Machine-learning estimates, not calculations

With estimated DFT-HSE06, we obtain for a nearest-neighbor P_Zr–V_Zr pair in m-ZrO2 (remark: shallow levels aren't counted) a (0/+) thermodynamic transition level above the valence band edge of 1.64 eV.